Machine-learning estimates, not calculations

| Crystal | System | Method | Remark | Thermodynamic charge transition level (-2/-4) from the valence band [eV] |
|---|---|---|---|---|
| polar orthorhombic HfO2 | Be_Hf-C_Hf complex | estimated HSE06 | shallow levels aren't counted | 4.57 |